Predictions of a model fitted to DFT (not calculations)

[ML-r2SCAN] NiRhScSn (F-43m, cubic): imaginary part of the interband dielectric function at 3 eV = 12.8